| Crystal | Method | Remark | Electron barrier [eV] |
|---|---|---|---|
| Si3Ge covered by Sc0.6Zr0.4O1.7 | ML-r²SCAN with hybrid band edges | a learned potential made the glass; this method failed a lab check | 1.6 |
| ML MoS2 covered by GeCaO3 | ML-r²SCAN with hybrid band edges | a learned potential made the glass; this method failed a lab check | 2.2 |
| ML MoS2 covered by Hf0.6Ge0.4O2 | ML-r²SCAN with hybrid band edges | a learned potential made the glass; this method failed a lab check | 1.7 |
| GaN covered by Sc0.8Tm0.2O1.5 | ML-r²SCAN with hybrid band edges | a learned potential made the glass; this method failed a lab check; 4f levels left out | 1.7 |